Estimates, from a fitted model

Room-temperature ML-estimated hardness H of AlTaSe4: 566 HV